Surrogate-model predictions

At the surrogate r2SCAN+rVV10 level, a Ti₈C₅(011̄5)/Nb₅B₆(010) junction shows a W_sep of 4.58 J/m^2.
At the surrogate r2SCAN+rVV10 level, a Be(101̄1)/Nb₂AlC(0001) junction shows a W_sep of 4.59 J/m^2.